{"compound": "TbIr2Te2", "space_group": "Ibam, No. 72", "method": "ML-DFT (r2SCAN)", "N(EF) [per eV per atom]": 0.439}
{"compound": "SrFeIn", "space_group": "Ima2, No. 46", "method": "ML-DFT (r2SCAN)", "N(EF) [per eV per atom]": 0.581}